Rough figures, taken from calculations and perturbed at random

At the approximate HSE06 level, F on O's site next to Zn on Al's site in α-Al2O3 shows a transition level above valence band (0/-2) of 7.52 eV.
At the approximate HSE06 level, calcium replacing a gallium atom paired with a zinc atom occupying a gallium site in wurtzite GaN shows a binding energy (attraction positive) for Ca_Ga(0) + Zn_Ga(-1) → Ca_Ga–Zn_Ga(-1) of 0.34 eV.
At the approximate HSE06 level, an extra O atom between lattice sites in the first coordination shell of Si on the Hf sublattice in monoclinic HfO2 shows a binding energy (positive if they attract) (Si_Hf(0) + O_i(-2) → Si_Hf–O_i(-2)) of 0.64 eV.
At the approximate HSE06 level, the first-neighbour pair formed by Si occupying one Hf site and an extra O atom between lattice sites in Hf0.5Zr0.5O2 in hafnia's polar orthorhombic form, with Hf and Zr in alternate (001) planes shows a charge-neutral pair binding energy of 0.82 eV.
According to approximate HSE06, interstitial Li diffusion in Ga2O3 in C2/m (β-phase, charge +1) has a kinetic barrier to long-range diffusion (along [0 1 0]) of 0.34 eV.
At the approximate HSE06 level, Se_Si with a neighbouring V_Si in the +1 charge state in SiC (4H, unpaired electrons: 1) shows a migration barrier (within the (0 0 1) plane) of 6.19 eV.